Estimates from a network trained on simulations for known or invented materials:

ML-r²SCAN predicts that the (001) surface of Sc2WMn3 (C2/m) has a work function Φ of 3.0 eV.

ML-r²SCAN predicts that the (001) face of SrLaRh2In4 intermetallic (Amm2) has a work function Φ of 3.1 eV.

ML-GGA-PBEsol gives the (10-12) face of iron germanide (Fe5Ge3) (P63/mcm) a work function Φ of 4.7 eV.

ML-r²SCAN gives the (100) surface of SrPd2Sb2 (P21/m) a work function Φ of 4.1 eV.